Formula, Space group, Case, Functional, Remark, (+/0) charge transition level above the VBM [eV]
CaLuScZrS6, "C2/c, No. 15", S vacancy defect, ML-r²SCAN+rVV10 with HSE06 band edges, further charges may be stable, 2.22
platinum dioxide, "R-3m, No. 166", Pt self-interstitial, ML-hybrid DFT (HSE06), further charges may be stable, 1.65
LiAlPb2O6, "C2/c, No. 15", Si on the Al site, ML-DD-RSH-CAM, further charges may be stable, 3.03
In2AsP, "P-4m2, No. 115", Li interstitial defect, ML-hybrid DFT (HSE06), further charges may be stable, 0.91